Estimates for ideal, clean interfaces

At the ML-r²SCAN+rVV10 level, an AgGaSe₂(103)/TiCoSb(110) stack shows an interface separation energy of 1.69 J/m^2.